Surrogate-model predictions

{"formula": "m-HfO2", "case": "vacancy of Hf next to interstitial Mn", "xc": "ML-predicted HSE06", "binding energy of the complex formed via v_Hf(-4) + Mn_i(0) → v_Hf–Mn_i(-4) [eV]": 1.72}
{"formula": "3C-SiC", "sg": "F-43m", "case": "Cl on C's site next to H on Si's site", "xc": "ML-predicted HSE06", "binding energy (attraction positive) for Cl_C(+1) + H_Si(-1) → Cl_C–H_Si(0) [eV]": 3.97}